Surrogate-model predictions

surrogate HSE06 run on m-HfO2, Mo at a site normally held by Hf next to an interstitial Li atom finished: energy lowering upon pairing, Mo_Hf(+1) + Li_i(+1) → Mo_Hf–Li_i(+2) = -0.1 eV